# Neural-network predictions for known or invented materials (not calculations)

According to ML-r2SCAN+rVV10, CdSiF6(10-11) (R-3) has an ionization energy of 9.7 eV.
According to ML-r2SCAN, HfVCAs (P63mc) has a plasma frequency of 2.3 eV.
According to ML-r2SCAN with hybrid band edges, amorphous Be0.8Y0.2O1.1 on GaP (remark: a learned potential made the glass; this method failed a lab check) has an electron barrier height of 2.2 eV.
At the ML-r2SCAN level, Hf2Zr10MnAl3N14 (P-42m) shows a ρ(300 K) of 41 uOhm cm.